These calculated values have been blurred a little, so none is exact

approximate HSE06 gives Zr on Hf's site next to a vacancy of O in polar orthorhombic HfO2 a -1/-2 thermodynamic level below the CBM of 0.36 eV.